Machine-learning estimates, not calculations

At the surrogate r²SCAN+rVV10 level, I4/mmm Na2HgO2(110) with a Fm-3m Pt(111) overlayer (remark: this method failed a lab check: work of separation) shows a W_sep of 1.3 J/m2.
At the surrogate r²SCAN+rVV10 level, P4/mmm MnPd(110) on Pnma SnS(100) (remark: this method failed a lab check: work of separation) shows a W_sep of 1.3 J/m2.
At the surrogate r²SCAN+rVV10 level, Fd-3m Si(100) with a P6/mmm NbB2(11-20) overlayer (remark: this method failed a lab check: work of separation) shows a W_sep of 2.6 J/m2.
According to surrogate r²SCAN+rVV10, P42/mnm CoF2(100) with a Pnma CaH2(100) overlayer has a W_sep of 1.6 J/m2.
At the surrogate r²SCAN+rVV10 level, P-3m1 SrZn2As2(0001) with a P6/mmm LaCu2(10-11) overlayer (remark: this method failed a lab check: work of separation) shows a W_sep of 1.7 J/m2.
At the surrogate r²SCAN+rVV10 level, Re(0001) on MgTiO3(0001) (ilmenite structure) (remark: this method failed a lab check: a work of adhesion's change between two substrates) shows a W_sep of 0.9 J/m2.
According to surrogate r²SCAN+rVV10, the Sr(001)/NiSi(011) (MnP structure) interface (remark: this method has passed no lab check, and failed one on pairs that react) has a W_sep of 2.2 J/m2.
At the surrogate r²SCAN+rVV10 level, P-6m2 WN(0001) on I4/mcm Mo5Si3(110) shows a W_sep of 6.1 J/m2.
According to surrogate r²SCAN+rVV10, R-3m NaYS2(10-14) with a P63/mmc Hf2S(0001) overlayer (remark: this method failed a lab check: work of separation) has a W_sep of 1.3 J/m2.
According to surrogate r²SCAN+rVV10, the Tl(0001)/TiO2(101) (anatase structure) interface (remark: this method failed a lab check: a work of adhesion's change between two substrates) has a W_sep of 0.5 J/m2.
According to surrogate r²SCAN+rVV10, I4/mmm HfH2(112) on Fm-3m HfN(100) has a W_sep of 2.7 J/m2.
According to surrogate r²SCAN+rVV10, Imm2 Cu2GeTe3(010) on P3221 SiO2(10-11) (remark: this method failed a lab check: work of separation) has a W_sep of 1 J/m2.
According to surrogate r²SCAN+rVV10, C2/m NbTe2(20-1) with a P6/mmm TaB2(0001) overlayer has a W_sep of 2 J/m2.
At the surrogate r²SCAN+rVV10 level, Pnma P2O5(100) with a P63/mmc Tc(10-11) overlayer (remark: this method failed a lab check: work of separation) shows a W_sep of 0.7 J/m2.
At the surrogate r²SCAN+rVV10 level, F-43m ZnSe(100) with an I4/mcm Cr5B3(101) overlayer (remark: this method failed a lab check: work of separation) shows a W_sep of 2.5 J/m2.
At the surrogate r²SCAN+rVV10 level, F-43m ZnSe(110) with a Fm-3m Al(100) overlayer (remark: this method failed a lab check: work of separation) shows a W_sep of 0.7 J/m2.
According to surrogate r²SCAN+rVV10, P63mc CdSe(0001)A with a P6/mmm AlB2(10-11) overlayer (remark: this method failed a lab check: work of separation) has a W_sep of 0.7 J/m2.
According to surrogate r²SCAN+rVV10, I4/mmm Ba2SnO4(001) with a Pmmn Cu3Sn(001) overlayer (remark: this method failed a lab check: work of separation) has a W_sep of 0.9 J/m2.
According to surrogate r²SCAN+rVV10, F-43m NbRuSb(100) with a C2/m Ni3Sn4(001) overlayer (remark: this method failed a lab check: work of separation) has a W_sep of 2.3 J/m2.
At the surrogate r²SCAN+rVV10 level, R-3m KLaTe2(10-14) with a Pm-3m ZrRu(110) overlayer (remark: this method failed a lab check: work of separation) shows a W_sep of 1.4 J/m2.
At the surrogate r²SCAN+rVV10 level, Pm-3m VIr3(100) with a Pm-3m VRh3(100) overlayer shows a W_sep of 7.1 J/m2.
According to surrogate r²SCAN+rVV10, Pm-3m TaIr3(100) with a Pa-3 PdAs2(110) overlayer has a W_sep of 3.6 J/m2.
According to surrogate r²SCAN+rVV10, F-43m CdS(110) with a P6/mmm TiB2(10-12) overlayer (remark: this method failed a lab check: work of separation) has a W_sep of 2 J/m2.
At the surrogate r²SCAN+rVV10 level, P21/m MoTe2(001) on P21/c NdPO4(001) (remark: this method failed a lab check: work of separation) shows a W_sep of 0.3 J/m2.
According to surrogate r²SCAN+rVV10, Fd-3m Bi2Ir2O7(110) with an Im-3m Cs(110) overlayer has a W_sep of 1.4 J/m2.
According to surrogate r²SCAN+rVV10, Fm-3m Rh(100) on I4/mmm Cs2HgO2(001) (remark: this method failed a lab check: work of separation) has a W_sep of 0.6 J/m2.
At the surrogate r²SCAN+rVV10 level, Fm-3m Pt(110) on Cmcm TaB(111) shows a W_sep of 5 J/m2.
According to surrogate r²SCAN+rVV10, Pnma CoB(110) with a P63/m Ti3Se4(10-10) overlayer has a W_sep of 2.3 J/m2.
According to surrogate r²SCAN+rVV10, Ibam SiSe2(010) on Pnma SrZrO3(010) has a W_sep of 0.4 J/m2.
At the surrogate r²SCAN+rVV10 level, Fm-3m NdS(100) on P63/mmc YSF(10-10) (remark: this method failed a lab check: work of separation) shows a W_sep of 0.8 J/m2.
According to surrogate r²SCAN+rVV10, P-62m CaAgP(10-10) with a P4/mmm CoPt(100) overlayer (remark: this method failed a lab check: work of separation) has a W_sep of 3.1 J/m2.
At the surrogate r²SCAN+rVV10 level, Fd-3m CoCr2O4(110) with a P6/mmm TaB2(10-11) overlayer (remark: this method failed a lab check: work of separation) shows a W_sep of 1.8 J/m2.